Surrogate-model predictions

pentamolybdenum trisilicide (100) (I4/mcm) on potassium tetrafluoroaluminate (001) (P4/mbm) by ML-estimated r²SCAN+rVV10 (remark: this method failed a lab check: work of separation) → work per unit area to separate the interface into two free surfaces 0.6 J/m²
P63/mcm Hf5Si3(10-10) on Fm-3m Ir(110) by ML-estimated r²SCAN+rVV10 → work per unit area to separate the interface into two free surfaces 6.2 J/m²